# Output of a DFT surrogate for real and hypothetical materials (not calculations)

NiPrZn₄ [P6̄m2], (101̄1)-oriented surface / an ML model of the study of adsorption in HSE06 (starting from r²SCAN's structures) / hybrid-DFT (HSE06) adsorption energy for *H: -0.56 eV
Bi3FeO6 [Cmc21], (110) surface / an ML model of the study of adsorption in HSE06 (starting from r²SCAN's structures) / hybrid-DFT (HSE06) adsorption energy for *H: -0.47 eV
Ir₃RhTi₄ [I4/mmm], (114)-oriented surface / ML-RPBE / energy of adsorption of CO (GGA-RPBE): -1.65 eV
PdSiZr [Pnma], (210)-oriented surface / ML-RPBE / energy of hydrogen adsorption with the revised Perdew–Burke–Ernzerhof (RPBE) functional: -0.40 eV
O₄ScW [C2/m], (120)-oriented surface / ML-RPBE / energy of hydrogen adsorption with the revised Perdew–Burke–Ernzerhof (RPBE) functional: 0.22 eV
Cd₃Lu₆S₈Se₄ [C2], (112̄)-oriented surface / an ML model of the study of adsorption in HSE06+D4 (starting from r²SCAN+rVV10's structures) / S adsorption energy (HSE06+D4): -0.03 eV
Ga₂IrN₆Zr₁₂ [Pmmm], (011)-oriented surface / an ML model of the study of adsorption in HSE06+D4 (starting from r²SCAN's structures) / H adsorption energy (HSE06+D4): -1.37 eV
Ni₃Ru [Pm3̄m], (221)-oriented surface / ML-r²SCAN / r²SCAN adsorption energy of CH₃: 0.32 eV